Values estimated by a neural network for materials that may not exist (not calculations):

LaSiBO5 (C2) / ML-DFT (r2SCAN) / hole mass 2.71 m_e
Zr$_{5}$CoSb$_{2}$ (I4/mcm) / ML-DFT (r2SCAN) / bulk modulus 114 GPa
GdIn$_{2}$F$_{11}$ (Im$\bar{3}$m) / ML-DFT (r2SCAN) / hole mass 5.7 m_e
Ba2IrPdO7 (P212121) / ML-DFT (r2SCAN) / mean electron mass 9.9 electron masses